Surrogate-model predictions

monoclinic molybdenum dioxide (100) with a CsCl-type YbPd(111) overlayer by ML-predicted r2SCAN+rVV10 → work of separation W_sep 1.77 J/m^2
I4/mmm WSi2(110) on Pm-3m CoAl(111) by ML-predicted r2SCAN+rVV10 → work of separation W_sep 4.93 J/m^2
orthorhombic Bi2GeO5(110) with a hexagonal titanium(10-11) overlayer by ML-predicted r2SCAN+rVV10 (remark: this method failed a lab check: work of separation) → work of separation W_sep 4.67 J/m^2
rhombohedral barium hexafluorogermanate (10-10) with a tetragonal yttrium tetraboride (001) overlayer by ML-predicted r2SCAN+rVV10 (remark: this method failed a lab check: work of separation) → work of separation W_sep 1.86 J/m^2